BaSr2Mn2Br10 (I4/mmm); ML-r²SCAN+rVV10 shifted to the HSE06 gap; Δn(589 nm): 0.0185
AsCu2O8P (I-4); ML-r²SCAN shifted to the HSE06 gap; Δn(589 nm): 0.35
CsGe8H20Li4N17O21 (P2_1/c); ML-r²SCAN+rVV10 shifted to the HSE06 gap; Δn(589 nm): 0.049
Al2Ba2N4Sr (P-1); ML-r²SCAN shifted to the HSE06 gap; Δn(589 nm): 0.115